Every entry in this file is a machine-learned estimate of what the listed functional would return, not a calculated or measured result. Some random noise has been added.

For Re(0001) deposited over F impurities at 1.2e15 cm⁻² on tungsten carbide-type MoC(10-10) (remark: this method has passed no lab check, and failed one on pairs that react), the ML-predicted r²SCAN+rVV10 relaxed work of separation (cost per unit area of detaching the film, with the impurity on the more favourable face) is 0.2 J m⁻².
The value we adopt for the ML-predicted r2SCAN meta-GGA relaxed work of separation (impurity left on the energetically preferred surface) of N-terminated TaN(11-21) (ε-TaN type) coated with W(110), with Si at 5.0 atoms per nm² at the boundary (remark: not checked against measurements) is 3.0 J m⁻².
The ML-predicted r2SCAN meta-GGA result for the work of separation (relaxed, with the impurity staying on whichever surface gives the lower energy) of Co(0001) bonded to pseudobrookite-type Ta3N5(011) with 11.6 atoms of B per square nanometre in between (remark: not checked against measurements) is about 2.72 J m⁻².
For the relaxed separation energy per unit area for the interface between Tl(0001) and sinoite-type Si2N2O(110) containing a sheet density of 1.4e15 F atoms per cm² (remark: this method failed its lab check), the ML-predicted r²SCAN+rVV10 value is 1.91 J m⁻².
In ML-predicted r2SCAN meta-GGA, the work of adhesion (energy per area to part the interface into relaxed surfaces, leaving the impurity where the energy is lower) associated with Ti(0001) on rhombohedral trifluoride-type AlF3(01-12) with 8.3 atoms/nm² of Cl where the two meet (remark: not checked against measurements) is 0.0 J m⁻².
If ML-predicted r²SCAN+rVV10 is used for La(111) deposited over Cl at a coverage of 0.86 ML on CrB-type TaB(111) (remark: this method has passed no lab check, and failed one on pairs that react), the resulting relaxed separation energy per unit area is 2.34 J m⁻².
Property: interfacial work of separation (both surfaces relaxed, impurity retained by the one that binds it more strongly); system: the Pd(111)-on-rutile-type OsO2(110) interface carrying F at an areal density of 5.0 nm^-2 (remark: this method has passed no lab check, and failed one on pairs that react); ML-predicted r²SCAN+rVV10 value: about 1.4 J m⁻².
ML-predicted r²SCAN+rVV10 predicts the film-substrate work of separation (including relaxation, with the impurity remaining on the surface where it is more stable) for Rh(111) on calcite-type CaCO3(10-14) with B at 1/2 monolayer coverage trapped beneath the film (remark: this method failed a lab check: a work of adhesion's change between two substrates) to be 1.07 J m⁻².
In the case of the Cu(001)/rutile-type MgF2(110) boundary decorated with a sheet density of 8.8e14 H atoms per cm² (remark: not checked against measurements), the relaxed adhesion energy (work per area to split the interface, minimized over which surface keeps the impurity) from ML-predicted r2SCAN meta-GGA is about 0.39 J m⁻².
The entry for Pb(111) in contact with X1 oxyorthosilicate-type La2SiO5(100) across an interface containing 6.7e14 atoms/cm² of C (remark: not checked against measurements) records the ML-predicted r2SCAN meta-GGA relaxed work of separation (impurity left on the energetically preferred surface) as 0.0 J m⁻².
We consider Pd(111) on rock salt-type TiN(110) with Cl at a coverage of 0.31 ML where the two meet (remark: this method has passed no lab check, and failed one on pairs that react), for which the ML-predicted r²SCAN+rVV10 relaxed work of separation (cost per unit area of detaching the film, with the impurity on the more favourable face) is about 0.6 J m⁻².
